1. hexagonal Rb2TiF6 (rubidium hexafluorotitanate(IV)) (P6_3mc): ML-hybrid DFT (HSE06) refractive index anisotropy (Δn) 0.009
2. monoclinic CeGa3SnBiO10 (P2_1): ML-HSE06, on the structure from r2SCAN+U, of the electrons alone, at long wavelengths refractive index anisotropy (Δn) 0.065
3. orthorhombic CaRu3O7 (Pnma): ML-hybrid DFT (HSE06) refractive index anisotropy (Δn) 0.374
4. orthorhombic Ce2CuScS5 (Cmc2_1): ML-hybrid DFT (HSE06) refractive index anisotropy (Δn) 0.058
5. orthorhombic K3Sm(BO3)2 (Pnma): ML-hybrid DFT (HSE06) refractive index anisotropy (Δn) 0.044
6. tetragonal CPtO4 (I-4m2): ML-hybrid DFT (HSE06) refractive index anisotropy (Δn) 0.255
7. triclinic W3SO8 (P-1): ML-hybrid DFT (HSE06) refractive index anisotropy (Δn) 0.322
8. hexagonal Ba2Mo3O8 (P6_3mc): ML-hybrid DFT (HSE06) refractive index anisotropy (Δn) 0.491
9. orthorhombic BaTb2NiO5 (Immm): ML-r2SCAN+U and HSE06 refractive index anisotropy (Δn) 0.036
10. rhombohedral Ba2MnPdO6 (R-3m): ML-hybrid DFT (HSE06) refractive index anisotropy (Δn) 0.389
11. CaAg2RuF8 (P2/m): ML-hybrid DFT (HSE06) refractive index anisotropy (Δn) 0.128
12. triclinic Sr2Nb2O7 (strontium pyroniobate) (P-1): ML-r2SCAN, of the electrons alone, at long wavelengths refractive index anisotropy (Δn) 0.067
13. Ca2YVN4 (Pmn21): ML-DFT (r2SCAN) refractive index anisotropy (Δn) 0.141
14. tetragonal Gd2Ti2O5Se2 (P4/m): ML-DFT (r2SCAN) refractive index anisotropy (Δn) 0.084
15. orthorhombic Sc4P2O9 (Cmm2): ML-r2SCAN+U and HSE06 refractive index anisotropy (Δn) 0.077
16. KLiTeSe4 (P63): ML-hybrid DFT (HSE06) refractive index anisotropy (Δn) 0.298